Task: estimate the ML-r2SCAN+rVV10 result for amorphous H at 2.554 g/cm³ (remark: a learned potential made the glass).
Answer: formation energy E_f -0.40 eV per atom

Task: estimate the ML-r2SCAN+rVV10 result for a-In0.53Sn0.33Ge0.14O1.735 (remark: a learned potential made the glass).
Answer: formation energy E_f -1.77 eV per atom

Q: What does ML-r2SCAN give for amorphous Ni0.57Co0.33W0.1 alloy (remark: a learned potential made the glass)?
A: The formation energy E_f is 0.14 eV per atom.

Q: What does ML-r2SCAN+rVV10 give for amorphous Hf48Al45La7 oxide (remark: a learned potential made the glass)?
A: The formation energy E_f is -3.54 eV per atom.

Q: What does ML-r2SCAN+rVV10 give for a-Mo0.42Si0.25O0.13H0.2 (density 2.348 g/cm³) (remark: a learned potential made the glass)?
A: The formation energy E_f is -0.29 eV per atom.

Task: estimate the ML-r2SCAN result for amorphous Cu0.72Ta0.28 alloy (remark: a learned potential made the glass).
Answer: formation energy E_f 0.14 eV per atom

Task: estimate the ML-r2SCAN+rVV10 result for a-Ge0.19Te0.25Se0.56 (remark: a learned potential made the glass).
Answer: formation energy E_f -0.07 eV per atom

Task: estimate the ML-r2SCAN+rVV10 result for a-Zr0.62Bi0.38O1.81 (remark: a learned potential made the glass).
Answer: formation energy E_f -2.85 eV per atom

Task: estimate the ML-r2SCAN result for amorphous Mo0.58W0.2B0.22 alloy (remark: a learned potential made the glass).
Answer: formation energy E_f 0.13 eV per atom

Q: What does ML-r2SCAN+rVV10 give for a-Ga0.59Sn0.34Ge0.07O1.705 (remark: a learned potential made the glass)?
A: The formation energy E_f is -1.87 eV per atom.

Q: What does ML-r2SCAN+rVV10 give for a-LaMgSiOxNy (La:Mg:Si = 80:11:9, O:N = 34:66) (remark: a learned potential made the glass)?
A: The formation energy E_f is -2.11 eV per atom.

Q: What does ML-r2SCAN+rVV10 give for a-Al0.61Hf0.27Y0.12O1.635 (remark: a learned potential made the glass)?
A: The formation energy E_f is -3.46 eV per atom.

Q: What does ML-r2SCAN give for amorphous Fe0.57Mo0.12B0.19C0.12 alloy (remark: a learned potential made the glass)?
A: The formation energy E_f is 0.13 eV per atom.

Q: What does ML-r2SCAN+rVV10 give for a-Al0.69Si0.22Zr0.09O1.655 (remark: a learned potential made the glass)?
A: The formation energy E_f is -3.19 eV per atom.

Task: estimate the ML-r2SCAN+rVV10 result for amorphous Ge21In14Se50Te15 (remark: a learned potential made the glass).
Answer: formation energy E_f -0.26 eV per atom

Q: What does ML-r2SCAN+rVV10 give for a-Si0.73Ba0.22Zr0.05O1.78 (remark: a learned potential made the glass)?
A: The formation energy E_f is -3.11 eV per atom.